Neural-network predictions for possibly hypothetical materials (not simulated directly):

ML-r²SCAN+rVV10 predicts that amorphous Hf77Si23 oxynitride with 50% N (remark: a learned potential made the glass) has an elastic modulus (E) of 160 GPa.

ML-r²SCAN+rVV10 predicts that Nb₂O₅-Y₂O₃ glass (molar ratio 65:35) (remark: a learned potential made the glass) has an elastic modulus (E) of 88 GPa.

ML-r²SCAN+rVV10 predicts that Nb₄₄Ga₃₃Se₁₆S₇ glass (remark: a learned potential made the glass) has an elastic modulus (E) of 110 GPa.

ML-DFT-r2SCAN gives glassy Fe₇₆Mo₉Pb₈Ga₇ (remark: a learned potential made the glass; the modulus is about 15% above a fully relaxed glass's) an elastic modulus (E) of 113 GPa.

ML-r²SCAN+rVV10 gives In₂O₃-BaO-ZnO glass (molar ratio 56.2:37.5:6.2) (remark: a learned potential made the glass) an elastic modulus (E) of 76 GPa.

ML-r²SCAN+rVV10 gives In₃₉Ge₃₃Sb₂₈ glass (remark: a learned potential made the glass) an elastic modulus (E) of 47.9 GPa.

ML-r²SCAN+rVV10 gives C₆₉B₃₁ glass (ρ = 3.028 g/cm³) (remark: a learned potential made the glass) an elastic modulus (E) of 607 GPa.

ML-r²SCAN+rVV10 predicts that SnO₂-SiO₂ glass (molar ratio 81:19) (remark: a learned potential made the glass) has an elastic modulus (E) of 109 GPa.

ML-r²SCAN+rVV10 predicts that SiO₂-B₂O₃-Al₂O₃ glass (molar ratio 68.4:21.1:10.5) (remark: a learned potential made the glass) has an elastic modulus (E) of 54 GPa.

ML-r²SCAN+rVV10 predicts that S₇₇Ge₁₃As₁₀ glass (remark: a learned potential made the glass) has an elastic modulus (E) of 11.6 GPa.

ML-r²SCAN+rVV10 predicts that Al₂O₃-TiO₂ glass (molar ratio 39.9:60.1) (remark: a learned potential made the glass) has an elastic modulus (E) of 145 GPa.

ML-r²SCAN+rVV10 gives amorphous As36In19Nb45 (remark: a learned potential made the glass) an elastic modulus (E) of 86 GPa.

ML-r²SCAN+rVV10 gives SnO₂-SiO₂-GeO₂ glass (molar ratio 53:27:20) (remark: a learned potential made the glass) an elastic modulus (E) of 84 GPa.

ML-r²SCAN+rVV10 predicts that C₄₅N₂₀Si₃₅ glass (ρ = 2.717 g/cm³) (remark: a learned potential made the glass) has an elastic modulus (E) of 248 GPa.

ML-r²SCAN+rVV10 predicts that Se₇₁Ag₂₉ glass (remark: a learned potential made the glass) has an elastic modulus (E) of 27.5 GPa.

ML-r²SCAN+rVV10 gives TeO₂-Y₂O₃ glass (molar ratio 81:19) (remark: a learned potential made the glass) an elastic modulus (E) of 51.3 GPa.